# A fitted model's guesses for real and hypothetical materials (not simulated directly)

Compound  Space group  Method  Result
CdK$_{2}$RbF$_{5}$  Immm, no. 71  ML-r²SCAN  effective mass of electrons 0.6 m_e
Li in Ti at 850 K  -  ML-r²SCAN  segregation free energy at grain boundaries (ΔF$_{seg}$) -0.2 eV